Estimates, from a fitted model

For each compound: ML-estimated thermal conductivity [W m⁻¹ K⁻¹]; ML-estimated bulk modulus K [GPa]; ML-estimated highest zone-centre phonon frequency [cm^-1]
Zr0.81Ti0.19CuSb | 10.2, 100, 259
K3Bi2I6Cl3 | 0.276, 14.2, 216
Mn3Si2O6 | 3.07, 117, 972
TlKTe | 0.62, 16.2, 127
MgSiN2Er0.003Gd0.017O0.03 | 15.7, 181, 998
Ba0.36Ca0.64F2 | 3.13, 68, 368
Fe2F3 | 3.32, 95, 479
La(GaO2)3 | 3.63, 132, 799
Ta3.8Nb0.2C2.68 | 29.7, 294, 690
Tm0.001Mg1.5Mo0.499O4 | 3.26, 70, 982
TeMnBi | 1.54, 31.9, 161
Cu3NbS3.67Se0.33 | 3.11, 44.3, 435
monoclinic V2PdS6 (No. 12) | 12.1, 48.0, 436
cubic Zn2Si (No. 225) | 12.2, 77, 252
YFeSb | 3.92, 81, 227
tetragonal ordered ZnTe0.5Se0.5 (No. 122) | 6.9, 59, 216
tetragonal HgTlCl2 (No. 140) | 0.384, 19.8, 221
Rb9BiTe6 | 0.53, 14.7, 141
Er2AgSe4 | 1.18, 64, 211
BeSnAs2 | 11.1, 70, 548
DyRh4In12 | 10.0, 90, 222
ZnO0.9S0.1 | 11.2, 129, 567
rhombohedral La4Si3S6O6 (No. 148) | 2.20, 73, 838
Cs9Bi6I19Cl10 | 0.212, 12.4, 222
NiRh2O4 | 7.5, 190, 631
ErNbO4 | 2.92, 180, 816
La6CoTe2 | 1.50, 43.7, 151
Cd0.8Be0.2Te | 1.76, 45.4, 424
Cd12Ge17(B4S29)2 | 1.05, 41.3, 707
InEr2Se4 | 1.69, 59, 222
Cu3NbS2.9Se1.1 | 2.95, 43.7, 423
RbCF4 | 1.14, 12.6, 1192